Predictions of a model fitted to DFT (not first-principles results).

With ML-DFT-HSE06, we obtain for the (100) surface of Ba(CH$_{3}$)(BH$_{4}$)$_{2}$ (space group Pnma, No. 62) (from the bulk band edges) an E$_{vac}$ − E$_{VBM}$ of 8.2 eV.